Q: What does ML-r²SCAN give for Fe$_3$BiAs (space group Cmcm)?
A: The daylight transmittance of a 10 nm film is 24.0 %.

Task: estimate the ML-HSE result for AgCuAl2Se4 (space group I-42m).
Answer: net spin moment 0.000 μ_B/atom